Neural-network predictions for real and hypothetical materials (not calculations).

KEuGeO4 [Pnma], at 300 K by ML-r2SCAN meta-GGA -> isotopically pure lattice thermal conductivity 2.4 W m⁻¹ K⁻¹
La3AlO6 [R-3], at 300 K by ML-r2SCAN meta-GGA -> isotopically pure lattice thermal conductivity 4 W m⁻¹ K⁻¹
SrBOF3 [P21/c], at 300 K by ML-r2SCAN meta-GGA -> isotopically pure lattice thermal conductivity 2.1 W m⁻¹ K⁻¹
K3SbTe4 [R3c] by ML-r2SCAN+rVV10 -> direction-averaged phonon thermal conductivity of the isotopically pure crystal at 300 K from the Boltzmann transport equation with r2SCAN 0.29 W m⁻¹ K⁻¹
Cs5TbCdSe13 [Pmma], at 300 K by ML-r2SCAN+rVV10 -> isotopically pure lattice thermal conductivity 0.5 W m⁻¹ K⁻¹
NiSnTeO6 [P321], at 300 K by ML-r2SCAN meta-GGA -> isotopically pure lattice thermal conductivity 13 W m⁻¹ K⁻¹
YSc2Al3Zn6Se15 [P-1] by ML-r2SCAN+rVV10 -> direction-averaged phonon thermal conductivity of the isotopically pure crystal at 300 K from the Boltzmann transport equation with r2SCAN 2.1 W m⁻¹ K⁻¹
NiGa10O16 [R3m] by ML-r2SCAN meta-GGA -> direction-averaged phonon thermal conductivity of the isotopically pure crystal at 300 K from the Boltzmann transport equation with r2SCAN 13 W m⁻¹ K⁻¹
MgHf2O5 [Cmcm], at 300 K by ML-r2SCAN meta-GGA -> isotopically pure lattice thermal conductivity 10 W m⁻¹ K⁻¹
Mg2ZnCd3Te2Se4 [Pna21], at 300 K by ML-r2SCAN+rVV10 -> isotopically pure lattice thermal conductivity 3 W m⁻¹ K⁻¹
ThSnO4 [I41/a], at 300 K by ML-r2SCAN meta-GGA -> isotopically pure lattice thermal conductivity 6 W m⁻¹ K⁻¹
RbNaLi6Si8O20 [P2/m], at 300 K by ML-r2SCAN+rVV10 -> isotopically pure lattice thermal conductivity 2.4 W m⁻¹ K⁻¹
CrV(AsO4)2F2 [Fdd2], at 300 K by ML-r2SCAN+U -> isotopically pure lattice thermal conductivity 4 W m⁻¹ K⁻¹
Ag2Mg2TeO6 [C2/m], at 300 K by ML-r2SCAN meta-GGA -> isotopically pure lattice thermal conductivity 12 W m⁻¹ K⁻¹
spinel Co2GeO4, at 300 K by ML-r2SCAN+U -> isotopically pure lattice thermal conductivity 24 W m⁻¹ K⁻¹
Tl2CuMgScTe4 [P-1] by ML-r2SCAN meta-GGA -> direction-averaged phonon thermal conductivity of the isotopically pure crystal at 300 K from the Boltzmann transport equation with r2SCAN 0.4 W m⁻¹ K⁻¹
Pb3Sc4O12 [R3], at 300 K by ML-r2SCAN meta-GGA -> isotopically pure lattice thermal conductivity 4 W m⁻¹ K⁻¹
K2La8O8Te5 [I4/mmm] by ML-r2SCAN+rVV10 -> direction-averaged phonon thermal conductivity of the isotopically pure crystal at 300 K from the Boltzmann transport equation with r2SCAN 4 W m⁻¹ K⁻¹
pyrochlore Gd2Zr2O7, at 300 K by ML-r2SCAN+U -> isotopically pure lattice thermal conductivity 1.6 W m⁻¹ K⁻¹
Pr2W4O15 [Pmmn], at 300 K by ML-r2SCAN meta-GGA -> isotopically pure lattice thermal conductivity 1.7 W m⁻¹ K⁻¹
Ag(AsF6)2 [P-1], at 300 K by ML-r2SCAN meta-GGA -> isotopically pure lattice thermal conductivity 1.1 W m⁻¹ K⁻¹
C8H6N2O2 [P-1], at 300 K by ML-r2SCAN meta-GGA -> isotopically pure lattice thermal conductivity 2.6 W m⁻¹ K⁻¹
Ba2TiO3F2 [P4/nmm], at 300 K by ML-r2SCAN meta-GGA -> isotopically pure lattice thermal conductivity 3 W m⁻¹ K⁻¹
Ca3ScP3 [P213], at 300 K by ML-r2SCAN meta-GGA -> isotopically pure lattice thermal conductivity 2.3 W m⁻¹ K⁻¹